Estimates, from a fitted model

# ML-estimated Debye temperature θ_D [kelvin]; ML-estimated enthalpy of formation ΔH_f [eV atom⁻¹]; ML-estimated thermal conductivity k [W/(m K)]; ML-estimated hardness [GPa]
Na₀.₉₅Ag₀.₀₅F is 455 -2.8 5.6 0.80
Co4Rh2O is 362 -0.29 21.0 3.77
V0.36Hf0.64 (Im-3m) is 174 -0.04 12.2 3.44
Ni₉V₂La is 387 -0.21 10.5 6.1
SnCdHo is 238 -0.57 8.4 2.35
Li₂HPO₃ is 459 -2.2 2.77 3.04
Ru₄Mn₃SrO₁₂ is 487 -1.7 3.35 11.3
W₃Sn₇ is 263 0.08 8.0 3.97
Cd₃Ba₂P₂O₂ is 249 -1.4 1.83 3.77
Rb0.15K0.45CoO2 is 311 -1.4 3.55 4.68
Cu₀.₈₁Ag₀.₁₉ is 302 0.03 280 2.59
SrSbPt is 210 -1.0 16.8 2.97
MgSiOsO₅ is 507 -2.3 5.2 11.3
ScH3Ge3O6 is 312 -1.6 1.74 3.44
ScNi4Ag is 375 -0.29 33.7 5.2
Co4Ga3Pt is 335 -0.36 18.4 5.1
SrF2As2 is 272 -2.4 2.43 2.74
O5ZnSi is 415 -1.8 3.49 5.4
rubidium copper trifluoride is 303 -2.4 2.03 2.31
NiMn₂Ba₂As₂O₂ is 260 -1.5 2.17 4.58
ReSbTa is 238 -0.12 11.5 5.9
InMgYb is 223 -0.42 11.8 2.16
Zr4V2O is 293 -0.9 4.52 5.9
La₀.₇₅Pr₀.₂₅Cu₀.₉₇Sb₂ is 226 -0.80 14.4 2.66
TiB₁.₉₅₀₃Si₀.₀₁₉₇ (P6/mmm, no. 191) is 1214 -1.1 106 26.7
Re₄YB is 308 -0.22 12.8 13.1
YOBiS2 is 238 -1.8 1.95 2.45
SiReP is 499 -0.44 17.8 14.5
Pd₂Lu is 244 -0.9 24.8 5.6
Ge₀.₉₆Fe₀.₀₄Te is 216 -0.20 1.71 1.16
Bi₆SiTe₅ (C2/m, no. 12) is 147 -0.18 0.62 0.71
CsZnP is 243 -0.54 2.59 2.80